Estimates from a network trained on simulations for materials that may not exist

Ag2BeSiS4 (I-4) by ML-r2SCAN meta-GGA => clamped-ion permittivity ε_∞ computed with the r2SCAN functional 5.87
Sr4CrRuO8 (P-4) by ML-HSE06 hybrid DFT => ε_∞ 4.96
Cd2HgSr2S5 (C2) by ML-r2SCAN meta-GGA => clamped-ion permittivity ε_∞ computed with the r2SCAN functional 5.48
C5H8N2O3 (P21) by ML-r2SCAN meta-GGA => ε_∞ 2.56
Ba6Tb2Al4O15 (P2/c) by ML-r²SCAN and HSE06 => ε_∞ 3.38
Sr3Lu2TcGe2O12 (R-3) by ML-PBE0 => ε_∞ 4.16
strontium copper tellurate (Pnma) by ML-HSE06 hybrid DFT => ε_∞ 3.84
CdBeSe2 (Pna2_1) by ML-HSE06, on the structure from r²SCAN => HSE06 electronic dielectric constant 5.84
CaAgBiSe3 (P2) by ML-HSE06 hybrid DFT => ε_∞ 9.9
Cu2CdSnSe2S2 (Fmm2) by ML-HSE06 hybrid DFT => ε_∞ 8.3
Al5P3C2Se9S6 (P1) by ML-HSE06 hybrid DFT => ε_∞ 5.27
AsP5OsRu (Pmn21) by ML-r2SCAN meta-GGA => ε_∞ 16.7
Ga24HfSi7C8N24 (Cm) by ML-r2SCAN meta-GGA => clamped-ion permittivity ε_∞ computed with the r2SCAN functional 5.69
LaB2AsS8 (I4/mmm) by ML-r²SCAN and r²SCAN+rVV10 => ε_∞ 5.54
Ti5O9 (P-1) by ML-HSE06, on the structure from r²SCAN+U => ε_∞ 6.51
Ca2WO5 (C2) by ML-r2SCAN meta-GGA => clamped-ion permittivity ε_∞ computed with the r2SCAN functional 3.43
MgInAlS4 (R3m) by ML-HSEsol => ε_∞ 4.82
Cu8SnGe3I16 (Imm2) by ML-r2SCAN meta-GGA => clamped-ion permittivity ε_∞ computed with the r2SCAN functional 7.30
gold(III) phosphate (P-62c) by ML-r2SCAN meta-GGA => ε_∞ 3.70
Ba3Te4O11 (P-1) by ML-r²SCAN and HSE06 => ε_∞ 3.46
K3MoH6W2Cl12 (I-4) by ML-HSE06 hybrid DFT => ε_∞ 2.94
AuScSe2 (R-3m) by ML-r²SCAN and r²SCAN+rVV10 => ε_∞ 7.84
Ba2GeTiO6 (P1) by ML-HSE06 hybrid DFT => ε_∞ 3.78
CuMgHgInSe4 (I-4) by ML-r2SCAN meta-GGA => clamped-ion permittivity ε_∞ computed with the r2SCAN functional 9.0
Rb6Tm4Ag3SbP6O28 (P-1) by ML-r2SCAN meta-GGA => clamped-ion permittivity ε_∞ computed with the r2SCAN functional 2.99
HgInAlTe3Se (P1) by ML-HSE06 hybrid DFT => ε_∞ 8.0
BiAlO3 (I4/mcm) by ML-HSE06 hybrid DFT => ε_∞ 5.90
Na2SnPbSe5 (P-1) by ML-HSE06 hybrid DFT => ε_∞ 7.27
Ba4FeNbO8 (Cmmm) by ML-HSE06 hybrid DFT => ε_∞ 4.33
RbPrF4 (Pnma) by ML-HSE06 hybrid DFT => ε_∞ 2.28
KTmO2 (R-3m) by ML-r2SCAN meta-GGA => ε_∞ 3.37
ZnIn2(CN)4 (P-42_1m) by ML-HSE06 hybrid DFT => ε_∞ 3.84